# A fitted model's guesses (not first-principles results)

When trigonal O₁₄Te₁₂Zr₁₃ in P-3m1, no. 164 is calculated with ML-HSE, the predicted band gap Eg is 0.43 eV. When amorphous Si₀.₄₇Sc₀.₂₈Al₀.₂₅O₁.₇₃ is calculated with an ML model of a learned potential, the density ρ is 2.74 g cm⁻³. When a (0001)-oriented surface of trigonal CeNa₂P₂ in P-3m1, no. 164 is calculated with ML-r²SCAN, the IP is 2.79 eV. We ran ML-r2SCAN+rVV10 on a (100)-oriented surface of orthorhombic Bi₂CHf₃ in Immm, no. 71 and found that its surface energy is 0.52 J m-2. When P63/mmc C(0001) on Cmcm DyCl3(001), fit 2 is calculated with ML-r2SCAN+rVV10 (remark: this method failed a lab check), the ideal work of separation (W_sep) is 0.18 J m-2. When orthorhombic Al₃CSc₃ in Fmm2, no. 42 is calculated with ML-r²SCAN, the compression modulus is 91 GPa. When orthorhombic IO₂PbSb in Cmcm, no. 63 is calculated with ML-r2SCAN+rVV10, the compression modulus is 48.7 GPa. When hexagonal hafnium digermanide in P6/mmm, no. 191 is calculated with ML-r²SCAN, the compression modulus is 117 GPa.